Machine-learning estimates, not calculations

| compound | space group | case | theory | remark | result |
|---|---|---|---|---|---|
| polar orthorhombic HfO2 | - | complex of Zr substituting for Hf and interstitial F | surrogate HSE06 | - | binding energy of the neutral pair 0 eV |
| wurtzite AlN | - | single S atom replacing N and the Ga_N substitutional defect side by side | ML-predicted HSE06 | shallow levels aren't counted | (+5/+4) level measured from the valence band maximum 0.37 eV |
| 3C-SiC | - | N-on-C substitution and substitutional As on the Si site side by side | surrogate HSE06 | - | energy lowering upon pairing, As_Si(+1) + N_C(+1) → As_Si–N_C(+2) -1.01 eV |
| cuprite Cu2O | - | interstitial Sb atom with charge +1 | ML-r2SCAN | - | diffusion barrier 0.54 eV |
| wurtzite GaN | - | sulfur substituting for nitrogen next to a copper interstitial | ML-HSE06 | - | binding energy (positive if they attract) (Fermi level at the valence band's top) -1 eV |
| monoclinic ZrO2 | - | In_Zr substitutional defect next to La occupying one Zr site | ML-predicted HSE06 | - | binding energy evaluated at mid-gap -0.03 eV |
| α-Al2O3 | - | Ga in place of one Al atom paired with P on the Al site | ML-estimated HSE06 | shallow levels aren't counted | E(0/-2) − E_VBM 6.09 eV |
| β-Ga2O3 | - | Si on Ga's site next to interstitial Cr | ML-HSE06 | shallow levels aren't counted | transition level above valence band (+3/+2) 2.49 eV |
| In2O3 | Ia-3 | Cd migration by the vacancy mechanism, bixbyite, on In's site, paired with a vacancy of In, charge -4 | ML-predicted r2SCAN | - | diffusion barrier 2.14 eV |
| diamond cubic Si | - | one Pt atom in place of a host Si atom adjacent to one Mn atom in an interstitial position | ML-estimated HSE06 | shallow levels aren't counted | +1/0 level relative to the VBM 0.67 eV |
| α-quartz SiO2 | P3221 | F on O's site next to interstitial Cu | estimated HSE06 | - | binding energy (positive if they attract) (F_O(-1) + Cu_i(-1) → F_O–Cu_i(-2)) 0.07 eV |
| B1 MgO | - | Co_i interstitial beside a Ca_Mg substitution | ML-estimated HSE06 | - | binding energy for Ca_Mg(0) + Co_i(0) → Ca_Mg–Co_i(0) 0.23 eV |
| ZB InP | - | one N atom in an interstitial position directly beside a single B atom replacing In | estimated HSE06 | - | pair binding energy at total charge 0 0.73 eV |
| Hf0.5Zr0.5O2 in hafnia's polar orthorhombic form, with Hf and Zr in alternate (001) planes | - | Al in place of one Hf atom paired with Sr on the Zr site | ML-predicted HSE06 | - | binding energy (positive if they attract) (Al_Hf(0) + Sr_Zr(0) → Al_Hf–Sr_Zr(0)) 1.39 eV |
| rutile SnO2 | P42/mnm | Co at an interstitial site adjacent to a single Y atom replacing Sn | ML-estimated HSE06 | - | association energy for Y_Sn(-1) + Co_i(+1) → Y_Sn–Co_i(0) 0.79 eV |
| fluorite CaF2 | - | Te-on-F substitution in the first coordination shell of Zn on the Ca sublattice | ML-HSE06 | shallow levels aren't counted | 0/-1 ionization level above the VBM 4.37 eV |